Output of a DFT surrogate for materials that may not exist.

WN contact to Si(110), with segregated Mg by ML-r2SCAN with HSE06 band edges (remark: this method failed a lab check) => n-type barrier height 0.31 eV
ZnAg4Y5 in P4/mmm, (1 1 2) facet by ML-r2SCAN => surface energy σ 1.13 J m-2
CoTiTa5O16 in P-1 by ML-r2SCAN+rVV10 => shear modulus G 104 GPa
CaCu2F6 in P-31m, at 300 K by ML-r2SCAN+U => kL (no isotope scattering) 4.2 W/(m·K)
Ag(001) on LaPO4(010) (monazite structure) by ML-r2SCAN+rVV10 with HSE06 band edges => n-type barrier height 3.41 eV
Ba in Au at 450 K by ML-r2SCAN => Gibbs energy of GB segregation -1.69 eV
amorphous Si49Sb11Se40 by ML-r2SCAN+rVV10 (remark: a learned potential made the glass) => density 3.58 g/cm3
C6H3N2OBr in P-1 by ML-r2SCAN+rVV10 => electron effective mass 4.9 m0